Machine-learned estimates follow: all values approximate what the named method would give, and none is a calculation or measurement. Some random noise has been added.

Based on estimated hybrid DFT (HSE06), the binding energy (positive if they attract) (between neutral defects) for Si-site Sn paired with an interstitial Fe atom (Sn_Si–Fe_i) in quartz (silicon dioxide) (P3221) is estimated at about 1.2 eV.
When a single ruthenium interstitial at the plane of contact between La and Ge(111) (remark: an idealized interface) is treated with estimated DFT (r2SCAN), the segregation energy is -2.67 eV.
This section concerns a defect pair of an oxygen vacancy and hydrogen at the oxygen position in zircon (ZrSiO$_4$), whose pair binding energy (neutral defects, energy released on pairing) in estimated hybrid DFT (HSE06) is 1.94 eV.
Q: What is the estimated hybrid DFT (HSE06) pairing energy (neutral pair from neutral constituents, positive = bound) for a pair made of hafnium on the silicon site and the gold interstitial in zinc-blende SiGe (F-43m, alloy with ordered site occupancy)? A: 2.37 eV.
Estimated r2SCAN+rVV10 | the Ag(111)-on-fluorite-structured NiSi$_2$(111) interface carrying 0.86 ML of oxygen (remark: this method has passed no lab check, and failed one on pairs that react) | relaxed separation work | 0.7 J/m2
[estimated hybrid DFT (HSE06)] The overall binding energy for a vacant site bordered by two B and one Te in substitutional positions in diamond cubic Si (Fd-3m) (remark: all defects neutral) is about 3.9 eV.
With the estimated hybrid DFT (HSE06) functional, the complex binding energy for neutral defects (isolated defects minus complex) for Bi substituting for Si neighboring F substituting for Ge ($\mathrm{Bi_{Si}}$–$\mathrm{F_{Ge}}$) in zinc-blende SiGe (F$\bar{4}$3m, cubic, ordered arrangement of the alloy atoms) works out to 1.6 eV.
Evaluating the minimum segregation energy (interface minus semiconductor interior, at the most favourable site) for zirconium at an interstitial site at the plane of contact between CoSi (FeSi type) and Ge(001) (remark: an idealized interface) with estimated DFT (r2SCAN) gives about -3.2 eV.
